Properties predicted by machine learning for possibly hypothetical materials.

compound; space group; theory; result
Sc2HfIr4Al; R-3m; ML-DFT (r2SCAN); formation enthalpy -1.1 eV per atom
Hf3RuZn2; P4/mmm; ML-DFT (r2SCAN); estimated band gap E_g 0.0 eV